Neural-network predictions for materials that may not exist (not calculations)

With ML-RPBE, we obtain for a (21-30)-oriented surface of BiNb3Se3 (space group P6_3/m, No. 176) an adsorption energy of H by RPBE of -0.41 eV.